{"formula": "KLa2NbO6", "sg": "C2/m", "case": "(001) surface", "xc": "ML-DFT-r2SCAN", "IP [eV]": 4.3}
{"formula": "Er7C2NI12", "sg": "P-1", "case": "(10-1) surface", "xc": "ML-DFT-r2SCAN", "remark": "4f levels left out", "IP [eV]": 5.0}
{"formula": "PrAlO3", "sg": "P63cm", "case": "(11-20) surface", "xc": "ML-r2SCAN+rVV10", "remark": "4f levels left out", "IP [eV]": 5.6}
{"formula": "AuLuS2", "sg": "Pnnm", "case": "(010) surface plane", "xc": "ML-DFT-r2SCAN", "IP [eV]": 6.3}
{"formula": "AlNbO4", "sg": "Pbcn", "case": "(001) surface plane", "xc": "ML-r2SCAN+rVV10", "IP [eV]": 8.1}
{"formula": "F2O2Te", "sg": "P2_1/c", "case": "(110) surface plane", "xc": "ML-r2SCAN+rVV10", "IP [eV]": 9.6}
{"formula": "CdDy2S4", "sg": "Fd-3m", "case": "(100) surface plane", "xc": "ML-DFT-r2SCAN", "remark": "4f levels left out", "IP [eV]": 5.9}
{"formula": "Al2S4Te", "sg": "I4/m", "case": "(100) surface plane", "xc": "ML-r2SCAN+rVV10", "IP [eV]": 6.3}
{"formula": "AlP2Rb3", "sg": "Ibam", "case": "(010) surface plane", "xc": "ML-r2SCAN+rVV10", "IP [eV]": 1.5}
{"formula": "AlCa6H12Sc", "sg": "R-3", "case": "(11-20) surface plane", "xc": "ML-DFT-r2SCAN", "IP [eV]": 3.0}
{"formula": "HMnO4Rb2", "sg": "P2/m", "case": "(111) surface plane", "xc": "ML-DFT-r2SCAN", "IP [eV]": 3.9}
{"formula": "InNdSe3", "sg": "P2_1/c", "case": "(011) surface plane", "xc": "ML-r2SCAN+rVV10", "remark": "4f levels left out", "IP [eV]": 5.7}
{"formula": "LiO8S2Y", "sg": "I-4", "case": "(210) surface plane", "xc": "ML-DFT-r2SCAN", "IP [eV]": 7.8}
{"formula": "Cr2H5Na3O10", "sg": "Pnma", "case": "(210) surface plane", "xc": "ML-r2SCAN+rVV10", "IP [eV]": 6.9}
{"formula": "BiInO4", "sg": "P2/c", "case": "(010) surface plane", "xc": "ML-DFT-r2SCAN", "IP [eV]": 7.5}
{"formula": "AlAsO6Sr2", "sg": "Fm-3m", "case": "(110) surface plane", "xc": "ML-DFT-r2SCAN", "IP [eV]": 6.4}